At the ML-r²SCAN+U level, MgTi$_2$O$_4$ (Cm) shows a 33 component of the elastic stiffness tensor in Voigt notation of 261 GPa.

According to ML-r2SCAN, Ni2AuGe2Mn2 (R-3m) has a 33 component of the elastic stiffness tensor in Voigt notation of 207 GPa.

At the ML-r2SCAN level, ordered In$_{0.25}$Al$_{0.75}$ (P6$_2$22) shows a 33 component of the elastic stiffness tensor in Voigt notation of 110 GPa.

At the ML-r²SCAN+U level, Al$_2$Ti$_3$V(AsO$_4$)$_6$ (P1) shows a 33 component of the elastic stiffness tensor in Voigt notation of 171 GPa.

At the ML-r2SCAN level, Sm$_2$InGe$_2$ (P4/mbm) shows a 33 component of the elastic stiffness tensor in Voigt notation of 130 GPa.

At the ML-r²SCAN+U level, Na$_2$MnF$_6$ (P$\bar{3}$m1) shows a 33 component of the elastic stiffness tensor in Voigt notation of 71 GPa.

At the ML-r2SCAN level, TiMn$_2$Cr$_8$Ag$_3$Rh$_2$ (P4/mmm) shows a 33 component of the elastic stiffness tensor in Voigt notation of 163 GPa.

According to ML-r2SCAN, Ni$_2$TeSn$_2$Sb$_2$ (R$\bar{3}$m) has a 33 component of the elastic stiffness tensor in Voigt notation of 93 GPa.

At the ML-r2SCAN level, Zr$_4$Al$_3$Ge$_6$Ru$_3$ (Pmmm) shows a 33 component of the elastic stiffness tensor in Voigt notation of 255 GPa.

According to ML-r2SCAN, Y$_7$Al$_7$Zn$_9$Cu$_{13}$ (Cmmm) has a 33 component of the elastic stiffness tensor in Voigt notation of 159 GPa.

According to ML-r2SCAN, Mg$_3$HoIn$_4$ (I4/mmm) has a 33 component of the elastic stiffness tensor in Voigt notation of 82 GPa.

According to ML-r2SCAN, Ca$_5$CuAu$_4$ (P4/mmm) has a 33 component of the elastic stiffness tensor in Voigt notation of 78 GPa.

At the ML-r2SCAN level, SrBe$_4$B$_3$ (P4/mmm) shows a 33 component of the elastic stiffness tensor in Voigt notation of 162 GPa.

According to ML-r²SCAN+rVV10, Dy$_2$TeSe$_2$ (Immm) has a 33 component of the elastic stiffness tensor in Voigt notation of 80 GPa.

According to ML-r2SCAN, Ca$_7$GeN$_6$ (Pbcn) has a 33 component of the elastic stiffness tensor in Voigt notation of 155 GPa.

According to ML-r2SCAN, Nb5CrGe2 (P-4m2) has a 33 component of the elastic stiffness tensor in Voigt notation of 303 GPa.

At the ML-r2SCAN level, Au$_2$RhSn (P4/mmm) shows a 33 component of the elastic stiffness tensor in Voigt notation of 208 GPa.

At the ML-r2SCAN level, GdPdCuAl (P-6m2) shows a 33 component of the elastic stiffness tensor in Voigt notation of 131 GPa.

At the ML-r2SCAN level, ordered Hf$_{0.25}$Zr$_{0.75}$Pd (P4/mmm) shows a 33 component of the elastic stiffness tensor in Voigt notation of 186 GPa.

According to ML-r2SCAN, RhAuAl (Pnma) has a 33 component of the elastic stiffness tensor in Voigt notation of 252 GPa.

According to ML-r2SCAN, Na11LiAl4F24 (R-3) has a 33 component of the elastic stiffness tensor in Voigt notation of 99 GPa.

According to ML-r2SCAN, Sr$_4$MnNi$_9$AgSn$_2$ (C2/c) has a 33 component of the elastic stiffness tensor in Voigt notation of 131 GPa.

According to ML-r²SCAN+rVV10, Ba$_2$Ag$_2$Bi$_{14}$Sb$_3$ (Pmm2) has a 33 component of the elastic stiffness tensor in Voigt notation of 58 GPa.

At the ML-r2SCAN level, LiCeO2 (C2/m) shows a 33 component of the elastic stiffness tensor in Voigt notation of 172 GPa.

At the ML-r²SCAN+U level, Sr$_5$Co$_3$Mo$_2$P$_4$O$_{24}$ (I4/m) shows a 33 component of the elastic stiffness tensor in Voigt notation of 179 GPa.

According to ML-r2SCAN, Rb$_4$Ba$_4$OsO$_{10}$ (I4/m) has a 33 component of the elastic stiffness tensor in Voigt notation of 100 GPa.

At the ML-r2SCAN level, DyB2Si2 (P-3m1) shows a 33 component of the elastic stiffness tensor in Voigt notation of 230 GPa.

According to ML-r2SCAN, Ir4Zn2GaSi (P4/mmm) has a 33 component of the elastic stiffness tensor in Voigt notation of 385 GPa.

According to ML-r2SCAN, FeTiS (P2$_1$/c) has a 33 component of the elastic stiffness tensor in Voigt notation of 310 GPa.

According to ML-r²SCAN+rVV10, TiCoZnSb$_2$ (Aem2) has a 33 component of the elastic stiffness tensor in Voigt notation of 157 GPa.

At the ML-r2SCAN level, Mn$_3$CuSnPPd$_5$ (R3m) shows a 33 component of the elastic stiffness tensor in Voigt notation of 205 GPa.

At the ML-r2SCAN level, Sr2MnTeS5 (Cm) shows a 33 component of the elastic stiffness tensor in Voigt notation of 64 GPa.